Surrogate-model predictions

With ML-HSE06, we obtain for the S-on-C substitution and one Se atom in place of a host Si atom on neighbouring sites in 4H-SiC a binding energy (positive if they attract) (S_C(+2) + Se_Si(0) → S_C–Se_Si(+2)) of 1.04 eV. Calculations on a complex of bromine on the oxygen site and a lithium interstitial in monoclinic HfO2 with ML-HSE06 yield a binding energy (positive if they attract) (Fermi level at mid-gap) of -0.03 eV. With ML-estimated r2SCAN, we obtain for interstitial La carrying total charge +3 in ZrO2 (tetragonal) a migration barrier of 2.4 eV. Calculations on Co in interstitial configuration with charge -1 in BN (hexagonal) with estimated r2SCAN yield a migration enthalpy of 0.32 eV. Calculations on Na in place of one Sc atom paired with a Ti_Sc substitution in cubic Sc2O3 (space group Ia-3) with surrogate HSE06 (remark: shallow levels aren't counted) yield a transition level above valence band (-1/-2) of 4.61 eV. With estimated HSE06, we obtain for substitutional B on the Si sublattice next to a Si vacancy in α-quartz SiO2 (space group P3221) an energy gain upon B_Si(+1) + v_Si(0) → B_Si–v_Si(+1) of 2.02 eV. Calculations on a nearest-neighbor pair of an O_i interstitial and a vacancy on the S site in zinc-blende ZnS with ML-predicted HSE06 (remark: shallow levels aren't counted) yield a 0/-2 level below the conduction band minimum of 0.8 eV. With ML-predicted r2SCAN, we obtain for interstitially diffusing Ta in charge state +2 in In2O3 (space group Ia-3) (bixbyite) a migration barrier of 1.73 eV. Calculations on the 1NN complex of interstitial Fe with the Cr_i defect in Hf0.5Zr0.5O2 in hafnia's polar orthorhombic form, with Hf and Zr in alternate (001) planes with ML-estimated HSE06 yield a complex binding energy, Cr_i(+2) + Fe_i(+2) → Cr_i–Fe_i(+4) of -0.16 eV. Calculations on N at a site normally held by O and an extra F atom between lattice sites side by side in beta-Ga2O3 (space group C2/m) with estimated HSE06 (remark: shallow levels aren't counted) yield a CBM-referenced depth of ε(+1/0) of 2.58 eV. With ML-predicted HSE06, we obtain for Au in place of one Si atom next to an extra, interstitial N atom in diamond cubic Si (space group Fd-3m) a charge-conserving binding energy for Au_Si(0) + N_i(+1) → Au_Si–N_i(+1) of 1.1 eV. With surrogate HSE06, we obtain for the nearest-neighbour pair of the B-on-In substitution and a single Sr atom replacing In in InGaZnO4 (space group P2/m) (an ordered alloy) (remark: shallow levels aren't counted) an energy of the 0/-1 transition above the valence band top of 0.94 eV. Calculations on W_int^+4 in Al2O3 (corundum) with ML-predicted r2SCAN yield a migration barrier of 4.18 eV. Calculations on a complex of Ga at a Hf site and Sb replacing a Hf atom in zircon-type HfSiO4 with ML-predicted HSE06 yield a complex binding energy for total charge 0 of 0.41 eV. With surrogate HSE06, we obtain for C at an interstitial site in the first coordination shell of one Fe atom in an interstitial position in 2H-MoS2 (remark: shallow levels aren't counted) a transition level above valence band (+2/+1) of 0.15 eV. Calculations on Mg occupying one Si site with the Fe-on-Si substitution as its nearest neighbour in beta-Si3N4 with ML-HSE06 yield a binding energy when E_F lies at the valence band's top of 0.9 eV. Calculations on a complex of Y in place of one Si atom and a Cu interstitial in Si2N2O (space group Cmc21) with estimated HSE06 (remark: shallow levels aren't counted) yield a location of ε(+1/0) above the valence band edge of 1.5 eV. Calculations on diffusing O interstitials, q = +2 in AlN (wurtzite) with ML-predicted HSE06 yield a hopping barrier for long-range diffusion of 2.59 eV. Calculations on oxygen replacing a carbon atom next to an extra, interstitial carbon atom in diamond with ML-HSE06 (remark: shallow levels aren't counted) yield a E(+2/+1) − E_VBM of 0.31 eV. Calculations on the nearest-neighbour pair of the Be interstitial and one N atom in place of a host Ge atom in zinc-blende SiGe (an ordered alloy) with ML-HSE06 yield a charge-conserving binding energy for N_Ge(0) + Be_i(0) → N_Ge–Be_i(0) of 1.46 eV. With ML-estimated HSE06, we obtain for H migration by the interstitial mechanism in LaAlO3 (space group R-3c) (rhombohedral, charge -1) a long-range migration barrier of 0.9 eV. With ML-HSE06, we obtain for a single Y atom replacing Mg adjacent to substitutional Y on the Mg site in rock-salt MgO a reaction energy gain for Y_Mg(+1) + Y_Mg(+1) → Y_Mg–Y_Mg(+2) of -0.5 eV. With ML-predicted r2SCAN, we obtain for Cr atom at an interstitial site in the +3 charge state in Cu2O (space group Pn-3m) (cuprite) a hopping barrier for long-range diffusion of 0.83 eV.